formula	symmetry	case	functional	remark	result
In₂RuO₅	#15	-	ML-r2SCAN	without LO-TO splitting	highest-frequency Γ mode without LO–TO splitting 704 1/cm
Ca₆FeCrN₆	#146	(022̄1) surface, from the bulk band edges	ML-r2SCAN	-	valence band maximum below the vacuum level 2.62 eV